Values estimated by a neural network for possibly hypothetical materials (not calculations):

Within ML-r2SCANh, hexagonal WMnTi$_{3}$Hf$_{14}$O$_{38}$ (P6$_{3}$) (remark: without LO-TO splitting) is found to have a top zone-centre optical mode of 848 cm⁻¹. Si and Al on each other's sites in Al7Si (Fm-3m) (charge: 0) was studied in ML-r²SCAN, where its defect formation energy E$_{form}$ of a closely spaced antisite pair equals 0.0 eV. Within ML-r2SCAN+rVV10, monolayer SnS on PtTe2 is found to have an unrelaxed separation energy per unit area of 0.4 J/m2. trigonal Sn$_{5}$Ba$_{4}$Rb$_{6}$C$_{10}$ (P-3m1) was studied in ML-r²SCAN, where its average electron effective mass equals 0.4 mₑ. Within ML-r²SCAN, K2SeO4 (Pnma) is found to have a static dielectric constant κ of 7. a tetragonal Ga$_{5}$Sn(001) slab (I4/mcm) was studied in ML-r²SCAN, where its γ$_{surf}$ equals 0.5 J/m2. Within ML-r2SCAN with HSE06's shift, amorphous As34Zr42Te24 (remark: a learned potential made the glass; this method failed a lab check) is found to have an estimated optical band gap E$_{g}$ from the Tauc plot of 1.9 eV. Within ML-HSE06 + spin-orbit coupling, the In$_{0.125}$Al$_{0.6875}$Ga$_{0.1875}$N/Al$_{0.6875}$Ga$_{0.3125}$N heterojunction on a (0001) GaN substrate (remark: this method failed a lab check) is found to have a valence band offset E$_{v}$(In$_{0.125}$Al$_{0.6875}$Ga$_{0.1875}$N) − E$_{v}$(Al$_{0.6875}$Ga$_{0.3125}$N) of 0.1 eV.